Estimates, from a fitted model

Columns: ML-estimated elastic constant C11 [gigapascals]; ML-estimated elastic modulus E [GPa]; ML-estimated atomic volume [Å³]
Cr1 O2 Zn1, 215 155 11.0
Au1 Ce4 Ni1, 52 46.5 27
Mo0.3W0.7N0.94, 632 424 10.2
Br31 Hf6 Na7, 24.2 16.1 32
HfIr2 (Fd-3m), 397 330 16.4
Al1 Ca1 Cu2, 127 83 18.7
Ag2 Bi2 Br15 Rb4 Sb1, 33.4 19.4 35
Al0.8Pt0.0632Co6.2568W0.88, 285 269 11.6
CrGe2, 211 206 14.4
MgPbO3, 255 173 12.0
Zr(CsN)2, 71 42.2 25
Ni4 O1, 259 177 10.4
Ba1 Mo1 V1, 98 48.8 25
cubic Ga0.75In0.25As (F-43m, no. 216), 104 98 24
B2 Ho1 N1 Ni2, 320 234 10.6
C1 Eu1 Ga1 O5, 205 142 11.4
La1.6Sr0.4CuO4, 242 181 13.3
cubic Cu2.9492P0.0273Al0.8815Be0.142 (Fm-3m, no. 225), 155 140 12.3
Fe0.75Zn0.6Sr0.15Al1.5O4, 300 230 10.0
Ge7 Mo3, 299 286 15.5
EuNi5Pd, 200 160 14.0
Br9 Fe2 Rb3, 24.1 19.0 31
V8O (P42/mnm), 258 166 12.9
TbGe2Ni2N, 240 171 14.3
Cr0.76V0.24O2, 296 244 9.7
Al1 S4 Ta1, 73 57 21
Al0.72In0.08Co6.32W0.88 (Pm-3m), 265 254 11.7
Cu2 Pt1 Ti1, 233 173 13.6
hexagonal Ga2 Ta1 (P6_3/mmc, no. 194), 236 194 16.7
Ca1 Co1 F6 Rb1, 81 54 15.5
cubic IrC0.98O0.02 (Fm-3m, no. 225), 570 304 10.6
LaGe0.6Au2.4, 132 72 22